# Neural-network predictions for known or invented materials (not calculations)

ML-r²SCAN+rVV10 run on LuO6Sc3 [P21/m], (20-1) face, from the bulk band edges finished: ionization potential = 6.84 eV
ML-HSE06 + SOC run on AlxGa1−xSb (x = 0.5)/In0.125Al0.125Ga0.75Sb, strained to GaSb (001) (remark: this method failed a lab check) finished: hole barrier from the first layer into the second = -0.21 eV